Machine-learning estimates, not calculations

The N monovacancy as a nearest neighbour of interstitial Ga in wurtzite GaN was studied in ML-predicted HSE06, where its complex binding energy for total charge +2 equals 2.1 eV.
C-site vanadium next to a Si vacancy in 4H-SiC in #186 was studied in estimated HSE06 hybrid DFT, where its E_bind for vanadium_C[0] + V_Si[−] → (vanadium_C-V_Si)[−] (positive means attraction) equals 4.73 eV.
Within estimated HSE06, a complex of an interstitial Be atom and a single Zr atom replacing Hf at nearest-neighbour separation in polar orthorhombic HfO2 is found to have a binding energy (positive if they attract) (Fermi level at the conduction band's bottom) of -0.13 eV.